ML-r²SCAN and r²SCAN+rVV10 predicts that Ag2GeS2Se (Cmc21) has an εs of 11. ML-r2SCAN predicts that Cr2LaRbO8 (P4/nnc) has an εs of 9.